Output of a DFT surrogate:

We ran ML-r2SCAN+rVV10 with HSE06 band edges on Tl(0001) on BaO-ended BaZrO3(001) (cubic perovskite structure) and found that its electron injection barrier is 1.87 eV.
We ran ML-r2SCAN+rVV10 with HSE06 band edges on a film of lead(111) on carbon(111) (diamond structure) and found that its electron injection barrier is 3.77 eV.
We ran ML-r2SCAN+rVV10 with HSE06 band edges on a film of palladium(111) on TiO2-terminated strontium titanate (001) (cubic perovskite type) and found that its electron injection barrier is 0.79 eV.
When Sb(0001) on WO3(001) (monoclinic tungsten trioxide structure) is calculated with ML-r2SCAN+rVV10 with HSE06 band edges, the electron injection barrier is 0.36 eV.
We ran ML-r2SCAN+rVV10 with HSE06 band edges on NiAl(110) on WO3(−101) (monoclinic tungsten trioxide structure) and found that its electron injection barrier is -0.09 eV.
We ran ML-r2SCAN+rVV10 with HSE06 band edges on a film of iridium(111) on Mg-terminated potassium magnesium fluoride (001) (cubic perovskite type) and found that its electron injection barrier is 5.43 eV.
We ran ML-r2SCAN+rVV10 with HSE06 band edges on a film of ruthenium(0001) on zinc aluminate (001) (spinel type) and found that its electron injection barrier is 2.68 eV.
When K(110) on MgO(001) (rock salt structure) is calculated with ML-r2SCAN+rVV10 with HSE06 band edges, the electron injection barrier is 2.43 eV.
We ran ML-r2SCAN+rVV10 with HSE06 band edges on a film of lead(111) on lanthanum scandate (100) (orthorhombic perovskite type) and found that its electron injection barrier is 2.36 eV.
When Cu(111) on YOF(0001) (rhombohedral oxyfluoride structure) is calculated with ML-r2SCAN+rVV10 with HSE06 band edges, the electron injection barrier is 3.34 eV.
When V(110) on ZrSiO4(100) (zircon structure) is calculated with ML-r2SCAN+rVV10 with HSE06 band edges, the electron injection barrier is 1.76 eV.
When a film of molybdenum(110) on tin dioxide (100) (rutile type) is calculated with ML-r2SCAN+rVV10 with HSE06 band edges, the electron injection barrier is -0.50 eV.
When a film of copper(001) on sodium fluoride (001) (rock salt type) is calculated with ML-r2SCAN+rVV10 with HSE06 band edges, the electron injection barrier is 3.98 eV.
We ran ML-r2SCAN+rVV10 with HSE06 band edges on a film of CuPd(110) on tantalum pentoxide (100) (B-type pentoxide type) and found that its electron injection barrier is 0.86 eV.
When a film of palladium(111) on hafnium germanate (001) (scheelite type) is calculated with ML-r2SCAN+rVV10 with HSE06 band edges, the electron injection barrier is 2.34 eV.
We ran ML-r2SCAN+rVV10 with HSE06 band edges on a film of tantalum(110) on potassium bromide (001) (rock salt type) and found that its electron injection barrier is 1.53 eV.
We ran ML-r2SCAN+rVV10 with HSE06 band edges on CuZn(110) on NaF(110) (rock salt structure) and found that its electron injection barrier is 3.37 eV.
We ran ML-r2SCAN+rVV10 with HSE06 band edges on Al(111) on WO3(−101) (monoclinic tungsten trioxide structure) and found that its electron injection barrier is -0.10 eV.
We ran ML-r2SCAN+rVV10 with HSE06 band edges on Cu3Au(111) on La2SiO5(−101) (X1 oxyorthosilicate structure) and found that its electron injection barrier is 3.01 eV.
We ran ML-r2SCAN+rVV10 with HSE06 band edges on a film of nickel(001) on BaO-terminated barium titanate (001) (cubic perovskite type) and found that its electron injection barrier is 1.21 eV.
When a film of tantalum(110) on SnO2-terminated barium stannate (001) (cubic perovskite type) is calculated with ML-r2SCAN+rVV10 with HSE06 band edges, the electron injection barrier is -0.65 eV.
We ran ML-r2SCAN+rVV10 with HSE06 band edges on a film of iron(110) on strontium oxide (110) (rock salt type) and found that its electron injection barrier is 1.22 eV.
We ran ML-r2SCAN+rVV10 with HSE06 band edges on Ir(001) on YAlO3(001) (orthorhombic perovskite structure) and found that its electron injection barrier is 3.99 eV.
When a film of CuAu(101) on tin monoxide (001) (litharge type) is calculated with ML-r2SCAN+rVV10 with HSE06 band edges, the electron injection barrier is -0.31 eV.